# Surrogate-model predictions (not calculations)

We ran ML-r2SCAN on glassy (Ta₂O₅)₀.₃₂₈(Y₂O₃)₀.₃₁₁(HfO₂)₀.₃₆₁ (remark: a learned potential made the glass) and found that its static dielectric constant is 19.4. When glassy (La₂O₃)₀.₇₂(Y₂O₃)₀.₂₈ is calculated with ML-r2SCAN (remark: a learned potential made the glass), the static dielectric constant is 24.2.